Predictions of a model fitted to DFT.

With ML-r2SCAN, we obtain for the (10$\bar{1}$7) surface of TiNb$_4$S$_4$ in #166 a surface energy of 1.0 J/m². With ML-r2SCAN, we obtain for the (100) surface of La$_4$Sc$_2$Mn$_6$Cr$_2$Ge$_9$ in #8 a surface energy of 1.3 J/m².